Machine-learning estimates, not calculations

{"formula": "I4/mcm TiSb₂(112) on P6̄m2 MoP(0001)", "xc": "surrogate r2SCAN+rVV10", "work of separation [J/m²]": 3.84}
{"formula": "P6/mmm TaB2(10-11) on Pm-3m PrCd(110)", "xc": "surrogate r2SCAN+rVV10", "work of separation [J/m²]": 2.48}
{"formula": "Im3̄m V(110) on P3₂21 SiO₂(011̄1)", "xc": "surrogate r2SCAN+rVV10", "remark": "this method failed a lab check: work of separation", "work of separation [J/m²]": 2.91}
{"formula": "C2/c SrGa₄O₇(001) on R3̄c PrAlO₃(112̄0)", "xc": "surrogate r2SCAN+rVV10", "work of separation [J/m²]": 1.82}
{"formula": "Fd3̄m SrPd₂(111) on P3̄m1 CaMg₂Sb₂(0001)", "xc": "surrogate r2SCAN+rVV10", "remark": "this method failed a lab check: work of separation", "work of separation [J/m²]": 1.37}
{"formula": "Fm3̄m La(100) on P4₂/mnm CoGa₃(001)", "xc": "surrogate r2SCAN+rVV10", "work of separation [J/m²]": 2.85}
{"formula": "P63mc InN(0001)B on R-3m KSmS2(0001)", "xc": "surrogate r2SCAN+rVV10", "work of separation [J/m²]": 0.78}
{"formula": "Pnma Cr₃C(001) on I4/m Ti₅Se₄(110)", "xc": "surrogate r2SCAN+rVV10", "work of separation [J/m²]": 2.44}
{"formula": "I4/mmm Gd₂BiO₂(101) on I4/mmm WSi₂(110)", "xc": "surrogate r2SCAN+rVV10", "work of separation [J/m²]": 1.66}
{"formula": "R3̄m NaInS₂(101̄1) on R3̄m CdCl₂(0001)", "xc": "surrogate r2SCAN+rVV10", "work of separation [J/m²]": 0.21}
{"formula": "Pnma Cr₃C(001) on R3̄m Sr₂NBr(0001)", "xc": "surrogate r2SCAN+rVV10", "remark": "this method failed a lab check: work of separation", "work of separation [J/m²]": 0.65}
{"formula": "Pna21 MgSiN2(100) on C2/m GaTe(20-1)", "xc": "surrogate r2SCAN+rVV10", "work of separation [J/m²]": 0.4}
{"formula": "P-6m2 WN(10-10) on P4/mmm Ba2Nb5O9(001)", "xc": "surrogate r2SCAN+rVV10", "work of separation [J/m²]": 2.53}
{"formula": "P6322 Ni3N(10-11) on Ibam SiSe2(110)", "xc": "surrogate r2SCAN+rVV10", "remark": "this method failed a lab check: work of separation", "work of separation [J/m²]": 1.31}
{"formula": "P6/mmm ThNi₂(101̄1) on P6₃/mmc NiSb(101̄0)", "xc": "surrogate r2SCAN+rVV10", "work of separation [J/m²]": 2.73}
{"formula": "P6₃/mmc Ti(101̄1) on P2/c NiWO₄(120)", "xc": "surrogate r2SCAN+rVV10", "remark": "this method failed a lab check: work of separation", "work of separation [J/m²]": 4.06}